Learned estimates of DFT results for known or invented materials.

La2CoO4 (Cmce) by ML-r²SCAN+U (remark: without LO-TO splitting) -> top optical phonon 671 cm⁻¹